Estimated by a model fitted to DFT

titanium monoxide (001) [C2/m] deposited on rhenium (10-10) [P6_3/mmc]
functional: surrogate r²SCAN+rVV10
interface separation energy: 3.6 J m-2

Pm-3m YAg(100) on Pm-3m YPt3(100)
functional: surrogate r²SCAN+rVV10
interface separation energy: 4.73 J m-2

Rb2HgO2 (101) [I4/mmm] deposited on cesium auride (110) [Pm-3m]
functional: surrogate r²SCAN+rVV10
interface separation energy: 0.41 J m-2

ScPt3 (111) [Pm-3m] deposited on CuAu3 (111) [Pm-3m]
functional: surrogate r²SCAN+rVV10
interface separation energy: 3.45 J m-2

HfSiS (001) [P4/nmm] deposited on germanium monosulfide (100) [Pnma]
functional: surrogate r²SCAN+rVV10
remark: this method failed a lab check: work of separation
interface separation energy: 0.33 J m-2

titanium hydride (112) [I4/mmm] deposited on ditungsten carbide (101) [Pbcn]
functional: surrogate r²SCAN+rVV10
interface separation energy: 3.84 J m-2

NaInS2 (10-14) [R-3m] deposited on potassium peroxide (110) [Cmce]
functional: surrogate r²SCAN+rVV10
interface separation energy: 0.6 J m-2

copper selenophosphate (110) [Pmn2_1] deposited on magnesium cyanamide (01-12) [R-3m]
functional: surrogate r²SCAN+rVV10
interface separation energy: 0.28 J m-2

interface between cerium (001) and SnO2-terminated barium stannate (001)
functional: surrogate r²SCAN+rVV10
remark: this method failed a lab check: a work of adhesion's change between two substrates
work of interfacial separation per unit area: 2.97 J m-2

Ti2GaC (0001) [P6_3/mmc] deposited on SrPd5 (10-10) [P6/mmm]
functional: surrogate r²SCAN+rVV10
interface separation energy: 5.02 J m-2

LiPd (10-10) [P-6m2] deposited on titanium monosilicide (110) [Pnma]
functional: surrogate r²SCAN+rVV10
interface separation energy: 3.05 J m-2

Ag2BaGeS4 (001) [I-42m] deposited on potassium tetrachloroplatinate (001) [P4/mmm]
functional: surrogate r²SCAN+rVV10
interface separation energy: 0.38 J m-2

strontium sulfide (100) [Fm-3m] deposited on barium zirconate (100) [Pm-3m]
functional: surrogate r²SCAN+rVV10
interface separation energy: 1.69 J m-2

chromium monoboride (010) [Cmcm] deposited on tin sesquisulfide (001) [Pnma]
functional: surrogate r²SCAN+rVV10
remark: this method failed a lab check: work of separation
interface separation energy: 2.38 J m-2

actinium oxide (0001) [P-3m1] deposited on magnesium oxide (100) [Fm-3m]
functional: surrogate r²SCAN+rVV10
interface separation energy: 0.52 J m-2

F-43m YPtSb(100) on F-43m HoNiSb(110)
functional: surrogate r²SCAN+rVV10
interface separation energy: 1.84 J m-2

I4/mmm Pa(110) on C2/m NbSb2(10-1)
functional: surrogate r²SCAN+rVV10
interface separation energy: 2.46 J m-2

nickel(II) sulfide (11-20) [R3m] deposited on zirconium diboride (11-20) [P6/mmm]
functional: surrogate r²SCAN+rVV10
interface separation energy: 2.81 J m-2

hafnium oxide (001) [P4_2/nmc] deposited on rubidium tetrafluoroaluminate (001) [P4/mbm]
functional: surrogate r²SCAN+rVV10
interface separation energy: 0.17 J m-2

niobium diboride (10-11) [P6/mmm] deposited on barium hydride iodide (001) [P4/nmm]
functional: surrogate r²SCAN+rVV10
remark: this method failed a lab check: work of separation
interface separation energy: 0.36 J m-2

cobalt (10-10) [P6_3/mmc] deposited on gold (110) [Fm-3m]
functional: surrogate r²SCAN+rVV10
interface separation energy: 3.34 J m-2

tantalum carbide (100) [Fm-3m] deposited on niobium ditelluride (10-1) [C2/m]
functional: surrogate r²SCAN+rVV10
interface separation energy: 0.62 J m-2

Pm-3m CoGa(110) on C2/m Al2O3(100)
functional: surrogate r²SCAN+rVV10
remark: this method failed a lab check: work of separation
interface separation energy: 0.36 J m-2

AuZn (100) [Pm-3m] deposited on platinum monogermanide (101) [Pnma]
functional: surrogate r²SCAN+rVV10
interface separation energy: 2.54 J m-2

molybdenum (100) [Im-3m] deposited on ThNi2 (10-11) [P6/mmm]
functional: surrogate r²SCAN+rVV10
interface separation energy: 3.67 J m-2

dimolybdenum carbide (010) [Pbcn] deposited on Pd3Te2 (010) [Cmcm]
functional: surrogate r²SCAN+rVV10
interface separation energy: 3.04 J m-2

lithium cobalt oxide (10-14) [R-3m] deposited on barium magnesium tungstate (100) [Fm-3m]
functional: surrogate r²SCAN+rVV10
interface separation energy: 2.38 J m-2

V3Ge (110) [Pm-3n] deposited on vanadium diboride (10-12) [P6/mmm]
functional: surrogate r²SCAN+rVV10
interface separation energy: 5.53 J m-2

ruthenium (10-11) [P6_3/mmc] deposited on trivanadium silicide (110) [Pm-3n]
functional: surrogate r²SCAN+rVV10
interface separation energy: 5.62 J m-2

iridium oxide (101) [P4_2/mnm] deposited on AlTi4N3 (0001) [P6_3/mmc]
functional: surrogate r²SCAN+rVV10
interface separation energy: 6.32 J m-2

interface between cobalt (0001) and dinickel silicide (100)
functional: surrogate r²SCAN+rVV10
remark: this method has passed no lab check, and failed one on pairs that react
work of interfacial separation per unit area: 3.65 J m-2

La(111) on MgWO4(−111) (wolframite structure)
functional: surrogate r²SCAN+rVV10
remark: this method failed a lab check: a work of adhesion's change between two substrates
work of interfacial separation per unit area: 1.74 J m-2